NaCl-type TmN
functional: ML-DFT-r2SCAN
remark: without LO-TO splitting
ω_max(Γ): 192 cm⁻¹

Rb3CoBr3N3O12 (Fm-3, no. 202)
functional: ML-r²SCAN+U
remark: without LO-TO splitting
ω_max(Γ): 1335 cm⁻¹